{"formula": "Cd3Si", "sg": "Cmcm", "case": "(130) surface", "xc": "ML-DFT-r2SCAN", "work function [eV]": 4.13}
{"formula": "YRu₂Ge₂", "sg": "Cm, No. 8", "case": "(11-1) facet", "xc": "ML-DFT-r2SCAN", "work function [eV]": 4.06}
{"formula": "Hf₂TaCu₂Si₂", "sg": "P-1, No. 2", "case": "(1-20) facet", "xc": "ML-DFT-r2SCAN", "work function [eV]": 4.34}
{"formula": "HfPdZn₁₁", "sg": "C2/m, No. 12", "case": "(111) facet", "xc": "ML-DFT-r2SCAN", "work function [eV]": 4.28}